1. Ni2RhZn (I4/mmm): ML-r²SCAN interband ε2 (3 eV) 11.6
2. CaZn5Si (P4/mmm): ML-r²SCAN interband ε2 (3 eV) 14.8
3. Nb2AuGa (I4/mmm): ML-r²SCAN interband ε2 (3 eV) 18.1
4. Hf2ScMo3 (P-6): ML-r²SCAN interband ε2 (3 eV) 19.1
5. BaCu2Sn2 (C2/m): ML-r²SCAN interband ε2 (3 eV) 11.9
6. La3Pt7Zn4 (Cc): ML-r²SCAN interband ε2 (3 eV) 14.4
7. V3ZnFe2Pd5 (P-3m1): ML-r²SCAN interband ε2 (3 eV) 17.0
8. Zr2Ti15Co15 (P4/mmm): ML-r²SCAN interband ε2 (3 eV) 24.8
9. SrLaAg4 (Immm): ML-r²SCAN interband ε2 (3 eV) 5.32
10. YPd4Ag2Sn (R-3m): ML-r²SCAN interband ε2 (3 eV) 10.3
11. Sc2Ni2Au (P4/mbm): ML-r²SCAN interband ε2 (3 eV) 12.2
12. BaAlSi (P-6m2): ML-r²SCAN interband ε2 (3 eV) 12.2
13. BaPd2Au3 (Fm-3m): ML-r²SCAN interband ε2 (3 eV) 11.0
14. LuCo2B2 (I4/mmm): ML-r²SCAN interband ε2 (3 eV) 9.9
15. Hf3Cu6Ga2 (Im-3m): ML-r²SCAN interband ε2 (3 eV) 10.6
16. Sc4Pd2AuCu (R-3m): ML-r²SCAN interband ε2 (3 eV) 5.22
17. Cu3In4Tc (C2/m): ML-r²SCAN interband ε2 (3 eV) 16.1
18. InZrRuIr (F-43m): ML-r²SCAN interband ε2 (3 eV) 20.0
19. ScTa3Zn6 (Amm2): ML-r²SCAN interband ε2 (3 eV) 14.2
20. Y5GeSe5 (C2/m): ML-r²SCAN+rVV10 interband ε2 (3 eV) 5.05
21. ordered Mg0.5Zn1.5Sn (P6/mmm): ML-r²SCAN interband ε2 (3 eV) 12.0
22. CaPd4Te2 (P42/mnm): ML-r²SCAN interband ε2 (3 eV) 8.9
23. In3Te (Cmmm): ML-r²SCAN+rVV10 interband ε2 (3 eV) 13.6
24. La2RuIn3 (P63/mmc): ML-r²SCAN interband ε2 (3 eV) 15.8
25. HfPd2Y (Fm-3m): ML-r²SCAN interband ε2 (3 eV) 4.42
26. HfTaMn (I4mm): ML-r²SCAN interband ε2 (3 eV) 24.5
27. PdAlSb (Fddd): ML-r²SCAN interband ε2 (3 eV) 16.9
28. La3Ni4Zn4 (Immm): ML-r²SCAN interband ε2 (3 eV) 11.6
29. Y2Ni3Sn (Pmm2): ML-r²SCAN interband ε2 (3 eV) 9.9
30. Ti9V4Cu3O5 (Pm): ML-r²SCAN interband ε2 (3 eV) 14.9
31. LaPdGa3 (Cmcm): ML-r²SCAN interband ε2 (3 eV) 13.1
32. Zr4Sn2N (I41/amd): ML-r²SCAN interband ε2 (3 eV) 14.6